Surrogate-model predictions

{"compound": "rhombohedral neodymium aluminate (01-12)/orthorhombic bismuth metasilicate (100) junction", "method": "ML-predicted r²SCAN+rVV10", "interface separation energy [J/m2]": 2.07}
{"compound": "barium(110)–rock salt-type lithium chloride (001) interface", "method": "ML-predicted r²SCAN+rVV10", "remark": "this method failed a lab check: a work of adhesion's change between two substrates", "work of interfacial separation per unit area [J/m2]": 0.37}
{"compound": "Imma Ca3GeO(110) on P-3m1 MgBr2(0001)", "method": "ML-predicted r²SCAN+rVV10", "interface separation energy [J/m2]": 0.36}
{"compound": "bismuth(0001)–titanium disilicide (111) (C54 type) interface", "method": "ML-predicted r²SCAN+rVV10", "remark": "this method has passed no lab check, and failed one on pairs that react", "work of interfacial separation per unit area [J/m2]": 0.62}
{"compound": "cubic rhodium(111)/orthorhombic barium bromide (100) junction", "method": "ML-predicted r²SCAN+rVV10", "remark": "this method failed a lab check: work of separation", "interface separation energy [J/m2]": 0.85}
{"compound": "cubic TaIr3(111)/hexagonal palladium silicide (11-21) junction", "method": "ML-predicted r²SCAN+rVV10", "interface separation energy [J/m2]": 4.23}
{"compound": "cubic palladium(110)/tetragonal trinickel phosphide (100) junction", "method": "ML-predicted r²SCAN+rVV10", "interface separation energy [J/m2]": 3.88}
{"compound": "cubic ThGe(100)/cubic scandium monosulfide (100) junction", "method": "ML-predicted r²SCAN+rVV10", "interface separation energy [J/m2]": 1.04}
{"compound": "orthorhombic CaTi2O4(001)/monoclinic gadolinium niobate (110) junction", "method": "ML-predicted r²SCAN+rVV10", "remark": "this method failed a lab check: work of separation", "interface separation energy [J/m2]": 1.74}
{"compound": "orthorhombic ditungsten carbide (010)/tetragonal calcium molybdate (101) junction", "method": "ML-predicted r²SCAN+rVV10", "remark": "this method failed a lab check: work of separation", "interface separation energy [J/m2]": 1.47}
{"compound": "cubic titanium carbide (100)/cubic calcium oxide (100) junction", "method": "ML-predicted r²SCAN+rVV10", "remark": "this method failed a lab check: work of separation", "interface separation energy [J/m2]": 0.69}
{"compound": "cubic ZrRu(100)/rhombohedral alumina(0001) junction", "method": "ML-predicted r²SCAN+rVV10", "remark": "this method failed a lab check: work of separation", "interface separation energy [J/m2]": 2.11}
{"compound": "Cmcm YSi(001) on P-3m1 Ta2C(0001)", "method": "ML-predicted r²SCAN+rVV10", "interface separation energy [J/m2]": 3.21}
{"compound": "P-6m2 MoC(10-10) on Immm Rb2PtS2(011)", "method": "ML-predicted r²SCAN+rVV10", "remark": "this method failed a lab check: work of separation", "interface separation energy [J/m2]": 0.65}
{"compound": "cubic ruthenium disulfide (100)/cubic lithium bromide (100) junction", "method": "ML-predicted r²SCAN+rVV10", "interface separation energy [J/m2]": 0.72}
{"compound": "P63/mmc Sr(10-11) on R-3m KHoS2(10-14)", "method": "ML-predicted r²SCAN+rVV10", "remark": "this method failed a lab check: work of separation", "interface separation energy [J/m2]": 1.01}
{"compound": "cubic platinum(100)/orthorhombic IrGe(101) junction", "method": "ML-predicted r²SCAN+rVV10", "interface separation energy [J/m2]": 3.84}
{"compound": "Pm-3m VIr3(111) on C2/m NbTe2(20-1)", "method": "ML-predicted r²SCAN+rVV10", "interface separation energy [J/m2]": 1.79}
{"compound": "rhombohedral Zr3O(10-11)/cubic argon(100) junction", "method": "ML-predicted r²SCAN+rVV10", "remark": "this method failed a lab check: work of separation", "interface separation energy [J/m2]": 0.15}
{"compound": "hexagonal terbium(10-11)/cubic lithium(100) junction", "method": "ML-predicted r²SCAN+rVV10", "interface separation energy [J/m2]": 1.33}
{"compound": "orthorhombic germanium selenide (100)/cubic potassium magnesium hydride (110) junction", "method": "ML-predicted r²SCAN+rVV10", "interface separation energy [J/m2]": 0.38}
{"compound": "hexagonal InGaO3(0001)/rhombohedral indium fluoride (01-12) junction", "method": "ML-predicted r²SCAN+rVV10", "interface separation energy [J/m2]": 1.41}
{"compound": "hexagonal niobium diboride (10-11)/cubic cobalt(111) junction", "method": "ML-predicted r²SCAN+rVV10", "interface separation energy [J/m2]": 4.3}
{"compound": "Fm-3m Cs2SnCl6(111) on I4/mmm KrF2(101)", "method": "ML-predicted r²SCAN+rVV10", "interface separation energy [J/m2]": 0.15}